{"compound": "amorphous Si23Se64S13", "method": "ML-r2SCAN+D3", "remark": "a learned potential made the glass", "formation energy [eV/atom]": -0.30}
{"compound": "amorphous Si0.56Al0.44O1.004N0.517", "method": "ML-r²SCAN", "remark": "a learned potential made the glass", "formation energy [eV/atom]": -2.29}
{"compound": "amorphous Si41Al35Mg24 oxide", "method": "ML-r²SCAN", "remark": "a learned potential made the glass", "formation energy [eV/atom]": -2.99}
{"compound": "amorphous Si0.89Ta0.11O1.298N0.505", "method": "ML-r²SCAN", "remark": "a learned potential made the glass", "formation energy [eV/atom]": -2.28}
{"compound": "amorphous Mg58Si37Ti5 oxide", "method": "ML-r²SCAN", "remark": "a learned potential made the glass", "formation energy [eV/atom]": -2.94}
{"compound": "amorphous As29Si8Se39Te24", "method": "ML-r2SCAN+D3", "remark": "a learned potential made the glass", "formation energy [eV/atom]": -0.05}
{"compound": "amorphous 57.8La2O3·25.7Sc2O3·16.5SiO2", "method": "ML-r²SCAN", "remark": "a learned potential made the glass", "formation energy [eV/atom]": -3.47}
{"compound": "amorphous Ga23Si28Te38Se11", "method": "ML-r2SCAN+D3", "remark": "a learned potential made the glass", "formation energy [eV/atom]": -0.19}
{"compound": "amorphous Ga9Ge17Si9Se65", "method": "ML-r2SCAN+D3", "remark": "a learned potential made the glass", "formation energy [eV/atom]": -0.32}
{"compound": "amorphous Si0.96Sc0.04O1.344N0.424", "method": "ML-r²SCAN", "remark": "a learned potential made the glass", "formation energy [eV/atom]": -2.40}
{"compound": "amorphous Si20As15Se35S30", "method": "ML-r2SCAN+D3", "remark": "a learned potential made the glass", "formation energy [eV/atom]": -0.33}
{"compound": "amorphous (Al2O3)0.56(Y2O3)0.44", "method": "ML-r²SCAN", "remark": "a learned potential made the glass", "formation energy [eV/atom]": -3.41}